* Y₂Se₂O (R3̄m, No. 166): ML-r2SCAN, over all directions effective mass of electrons 0.63 m₀